- Co2MgAg4Te8O24 [P2_1/c]: ML-r2SCAN+U shifted to the HSE06 gap refractive index in the long-wavelength limit 2.09
- C6H10O5 [C2]: ML-r2SCAN+rVV10 shifted to the HSE06 gap refractive index in the long-wavelength limit 1.578
- Na2ZrBr6 [P-31m]: ML-r2SCAN+rVV10 shifted to the HSE06 gap refractive index in the long-wavelength limit 1.90
- Eu2Ag5Si4O13F [P-1]: ML-r2SCAN shifted to the HSE06 gap refractive index in the long-wavelength limit 1.85
- sodium zinc fluoride [R3c]: ML-r2SCAN shifted to the HSE06 gap refractive index in the long-wavelength limit 1.438
- BaLaHgO2I2 [Cm]: ML-r2SCAN shifted to the HSE06 gap + SOC refractive index in the long-wavelength limit 2.18
- ScZnF5 [Imm2]: ML-r2SCAN+U shifted to the HSE06 gap refractive index in the long-wavelength limit 1.452
- LiRb5O2Se [P4/mmm]: ML-r2SCAN+rVV10 shifted to the HSE06 gap refractive index in the long-wavelength limit 1.76
- AuP2O6 [C2/c]: ML-r2SCAN shifted to the HSE06 gap refractive index in the long-wavelength limit 1.71
- Ga4PtCs6S10 [Immm]: ML-r2SCAN+rVV10 shifted to the HSE06 gap refractive index in the long-wavelength limit 2.01
- C20H14AlO10 [P2_1/c]: ML-r2SCAN+rVV10 shifted to the HSE06 gap refractive index in the long-wavelength limit 1.81
- C11H18O3 [C2/c]: ML-r2SCAN+rVV10 shifted to the HSE06 gap refractive index in the long-wavelength limit 1.585
- VMg2AlO6 [Cmcm]: ML-r2SCAN shifted to the HSE06 gap refractive index in the long-wavelength limit 1.88
- RbH2PO4 [P21]: ML-r2SCAN shifted to the HSE06 gap refractive index in the long-wavelength limit 1.502
- Er2HfSeS4 [Pnma]: ML-r2SCAN shifted to the HSE06 gap refractive index in the long-wavelength limit 2.84
- C9H6OS [Pc]: ML-r2SCAN+rVV10 shifted to the HSE06 gap refractive index in the long-wavelength limit 1.92
- Y3SmB2S9 [Fddd]: ML-r2SCAN shifted to the HSE06 gap refractive index in the long-wavelength limit 2.42
- CsFrBr2 [P4/mmm]: ML-r2SCAN shifted to the HSE06 gap + SOC refractive index in the long-wavelength limit 1.67
- Cu5Mn2O2(AsO4)4 [C2]: ML-r2SCAN+U shifted to the HSE06 gap refractive index in the long-wavelength limit 2.03
- Sc6Mg3Y2N10 [P-3m1]: ML-r2SCAN shifted to the HSE06 gap refractive index in the long-wavelength limit 2.75
- ZnCoTiO4 [P4122]: ML-r2SCAN+U shifted to the HSE06 gap refractive index in the long-wavelength limit 2.14
- HgNi(SO4)2 [C2/m]: ML-r2SCAN+U shifted to the HSE06 gap refractive index in the long-wavelength limit 1.74
- Li3Sc2Ag3Bi4Se12 [R-3]: ML-r2SCAN+rVV10 shifted to the HSE06 gap refractive index in the long-wavelength limit 3.33
- TaScLaNaO6 [Pc]: ML-r2SCAN shifted to the HSE06 gap refractive index in the long-wavelength limit 2.03